Machine-learning estimates, not calculations

Fm-3m ThP(100) on Fm-3m HfC(100) | estimated r2SCAN+rVV10 | ideal work of separation (W_sep) 1.32 J/m²